These calculated values have been blurred a little, so none is exact

We ran approximate r2SCAN on the -1 state of As interstitial in hafnon, HfSiO4 and found that its migration enthalpy (along [0 0 1]) is 0.67 eV. When interstitial Ga with charge +1 in rock-salt MgO is calculated with approximate r2SCAN, the energy barrier for diffusion (excluding formation) (in all three dimensions) is 1.48 eV. When Zn_Cd + V_Cd complex [-2] in zinc-blende CdTe is calculated with approximate HSE06, the rate-limiting migration barrier (in all three dimensions) is 0.75 eV. We ran approximate HSE06 on interstitial Ag diffusion in Al2O3 in R-3c (corundum, charge +2, unpaired electrons: 1) and found that its diffusion barrier (in all three dimensions) is 1.82 eV. When Zn_i in charge state 0 in ZrO2 (monoclinic) is calculated with approximate r2SCAN, the migration barrier (at least along [0 1 0]) is 2.38 eV. When Ta migration by the vacancy mechanism in Ir in Fm-3m (fcc, on Ir's site, paired with a vacancy of Ir) is calculated with approximate r2SCAN, the long-range migration barrier (in all three dimensions) is 3.15 eV. When interstitial Au atoms carrying total charge -1 in AlAs (zinc-blende) is calculated with approximate r2SCAN, the hopping barrier for long-range diffusion (in all three dimensions) is 0.55 eV. We ran approximate r2SCAN on the vanadium–vacancy pair moving on the cobalt sublattice in hcp cobalt and found that its 3D migration barrier is 1.17 eV. When Cr in interstitial configuration with charge +1 in WSe2 in P63/mmc (bulk 2H, unpaired electrons: 5) is calculated with approximate r2SCAN, the energy barrier for diffusion (excluding formation) (within the (0 0 1) plane) is 0.18 eV. When vacancy-mediated Ta_Ti (V_Ti partner) in TiN (rock-salt) is calculated with approximate r2SCAN, the activation energy for migration (in all three dimensions) is 4.93 eV. We ran approximate r2SCAN on Ag on interstitial sites in the +1 charge state in LaAlO3 (rhombohedral) and found that its migration enthalpy (in all three dimensions) is 1.09 eV. When interstitial Pt atoms in charge state 0 in rhombohedral YOF is calculated with approximate r2SCAN, the rate-limiting migration barrier (within the (0 0 1) plane) is 1.49 eV. When interstitially diffusing Cu, q = +1 in BN in F-43m (zinc-blende) is calculated with approximate r2SCAN, the migration barrier (in all three dimensions) is 0.39 eV. We ran approximate r2SCAN on S_i(-2) in Y3Al5O12 in Ia-3d (garnet) (remark: r2SCAN's barrier changed by +0.52 eV from the smaller supercell to the larger, so it may not be converged in the cell's size; In r2SCAN a form with the displaced host atom further from the guest, or the host further rearranged, lies up to 0.4 eV below the lowest compact form) and found that its migration barrier (along [1 -1 -1]) is 1.67 eV. When Ca migration by the vacancy mechanism in GaAs in F-43m (zinc-blende, on Ga's site, paired with a vacancy of Ga, charge -4) is calculated with approximate r2SCAN (remark: The guest and the vacancy have formal charges of one sign, so they may repel, and be kept together only by the definition; The r2SCAN search in 216 sites also met a path whose top is at only about 1.9 eV; The lowest form's or the saddle's largest moves, in the smaller cell and then in HSE06, add up to over 0.8 Å, so HSE06's value is less sure), the long-range migration barrier (in all three dimensions) is 2.43 eV. When vacancy-mediated Zr_Ta (V_Ta partner) in bcc Ta is calculated with approximate r2SCAN, the energy barrier for diffusion (excluding formation) (in all three dimensions) is 0.88 eV. We ran approximate r2SCAN on interstitial S atoms with charge -2 in Sc2O3 in Ia-3 (bixbyite) (remark: In r2SCAN a form with the displaced host atom further from the guest, or the host further rearranged, lies up to 1.1 eV below the lowest compact form) and found that its energy barrier for diffusion (excluding formation) (in all three dimensions) is 1.46 eV. We ran approximate r2SCAN on the +3 state of Al in interstitial configuration in LiTaO3 (rhombohedral) and found that its migration energy (within the (0 0 1) plane) is 1.91 eV. We ran approximate HSE06 on Al_Ti with a neighbouring V_Ti in charge state -5 in TiO2 in I41/amd (anatase) (remark: The guest and the vacancy have formal charges of one sign, so they may repel, and be kept together only by the definition) and found that its energy barrier for diffusion (excluding formation) (within the (1 0 -1) plane) is 2 eV. When the +2 state of Zn on interstitial sites in silicon is calculated with approximate r2SCAN, the long-range migration barrier (in all three dimensions) is 0.04 eV. We ran approximate HSE06 on interstitial B in the -1 charge state in β-Si3N4 and found that its kinetic barrier to long-range diffusion (along [0 0 1]) is 0.87 eV. When interstitial Ru diffusion in ZnS in F-43m (zinc-blende, charge 0, unpaired electrons: 2) is calculated with approximate r2SCAN, the migration barrier (in all three dimensions) is 0.57 eV. When Fe migration by the interstitial mechanism in SiC in F-43m (3C, charge 0, unpaired electrons: 2) is calculated with approximate HSE06, the migration barrier (in all three dimensions) is 2.51 eV. We ran approximate r2SCAN on diffusion of Pt-site vanadium via Pt vacancies in fcc Pt in Fm-3m (remark: In r2SCAN the guest polarises the host, so that the supercell has 14 Bohr magnetons at the lowest form, and 4 at the saddle) and found that its Em (3D) is 1.59 eV. We ran approximate r2SCAN on La atom at an interstitial site, q = +3 in GeO2 (rutile) (remark: r2SCAN's barrier changed by -0.31 eV from the smaller supercell to the larger, so it may not be converged in the cell's size; In r2SCAN a form with the displaced host atom further from the guest, or the host further rearranged, lies up to 0.1 eV below the lowest compact form) and found that its migration barrier (in all three dimensions) is 2.4 eV. When the 0 state of the interstitial Ge atom in BeO (wurtzite) is calculated with approximate r2SCAN, the hopping barrier for long-range diffusion (within the (0 0 1) plane) is 0.99 eV. When the +1 state of Ru_i in zinc-blende InP (unpaired electrons: 3) is calculated with approximate r2SCAN (remark: The search reached its limit of time before it had tried every likely hop, so a lower path is likelier than usual), the energy barrier for diffusion (excluding formation) (in all three dimensions) is 0.41 eV. When Hf in interstitial configuration in charge state +2 in InGaAs2 in P-4m2 (ordered zinc-blende) is calculated with approximate HSE06, the activation energy for migration (within the (0 0 1) plane) is 0.98 eV. We ran approximate r2SCAN on the interstitial As atom [+3] in crystalline InGaZnO4, with Ga and Zn ordered in rows and found that its migration enthalpy (along [0 1 0]) is 1.63 eV. When diffusing Zr interstitials, q = +2 in HfO2 in Pca21 (polar orthorhombic, unpaired electrons: 2) is calculated with approximate r2SCAN (remark: The search reached its limit of time before it had tried every likely hop, so a lower path is likelier than usual; r2SCAN's barrier changed by +0.51 eV from the smaller supercell to the larger, so it may not be converged in the cell's size; If the spin changes on the way, to 0 unpaired electrons, the barrier in r2SCAN could be as low as 2.00 eV; If the spin changes on the way, to 0 unpaired electrons, the barrier in HSE06 could be as low as 2.05 eV), the hopping barrier for long-range diffusion (within the (0 1 0) plane) is 2.83 eV. We ran approximate r2SCAN on Pt interstitial with charge 0 in CaF2 in Fm-3m (fluorite-type) and found that its rate-limiting migration barrier (in all three dimensions) is 0.53 eV. We ran approximate HSE06 on N atom at an interstitial site in the -1 charge state in bulk 2H-WS2 and found that its kinetic barrier to long-range diffusion (within the (0 0 1) plane) is 2.52 eV.